Every entry in this file is a machine-learned estimate of what the listed functional would return, not a calculated or measured result. Some random noise has been added.

Question: For the complex formed by an interstitial Na atom and Zr-site vanadium in monoclinic ZrO2, what is the binding energy (positive if they attract) (between neutral defects) in ML-HSE06? Answer: 1.4 eV.
Using ML-r2SCAN, we find that the interfacial segregation energy (energy at the preferred interface site, taking the semiconductor interior as zero) for an interface between Re and SiGe (001) containing one sulfur atom in an interstitial position (remark: an idealized interface) is about -3.9 eV.
Applied to a vacant site bordered by one Zn in substitutional positions in Ge with one ruthenium atom in an interstitial position attached, ML-HSE06 gives the incremental binding energy (separate cluster and interstitial minus the combined complex, all neutral) as 3.36 eV.
As for an interface holding carbon at a dose of 7.3e14 cm^-2 between Pt (111) and α-cristobalite-type SiO$_2$ (101) (remark: not checked against measurements), the relaxed work of separation (impurity left on the energetically preferred surface) with ML-r2SCAN comes out at 0.0 J/m^2.
[ML-HSE06] The binding energy (positive if they attract) (between neutral defects) for substitutional Ni next to H at an interstitial site in Si is 1.8 eV.
For a system consisting of La (111) in contact with PdSi (011) across an interface containing 1 ML of phosphorus (remark: not checked against measurements), the ML-r2SCAN interfacial work of separation is about 1.44 J/m^2.
With ML-r2SCAN, the segregation energy (final minus initial energy as the dopant leaves the semiconductor interior for the best interface site) for the ruthenium interstitial at the interface of a-Al$_2$Ti$_2$O$_7$ on Si (001) (remark: an idealized interface; a learned potential made the glass) is -0.2 eV.
The ML-r2SCAN+rVV10 prediction for the interfacial work of separation (both surfaces relaxed, impurity retained by the one that binds it more strongly) of a film of Sn (100) on C54-type TiSi$_2$ (010) with 5.7 atoms of fluorine per square nanometre at the interface (remark: this method has passed no lab check, and failed one on pairs that react) is 0.9 J/m^2.
The ML-HSE06 result for the E_bind for neutral pair from neutral constituents (positive = bound) of Y on Ge's site next to interstitial Mo in diamond-cubic Ge (Fd-3m) is 2.5 eV.
Using ML-HSE06, we find that the capture energy (drop in energy on adding one neutral interstitial to the neutral cluster) for diamond cubic Si (Fd-3m) containing one oxygen atom in an interstitial position attached to a vacancy with four As on neighbouring lattice sites is 0.9 eV.
At the ML-r2SCAN level, the interface segregation energy (referenced to the dopant inside the semiconductor, negative if the best interface site attracts it) for the aluminum-on-Si substitution at the interface of Si (111) with an overlayer of CrGe (remark: an idealized interface) is -1.8 eV.
The ML-r2SCAN result for the work of separation (relaxed separated slabs minus the joined interface, per unit area, with the impurity on its preferred side) of Pd (111)/TiN (110) with 1.2e15 atoms/cm² of silicon between film and substrate (remark: not checked against measurements) is 3.2 J/m^2.
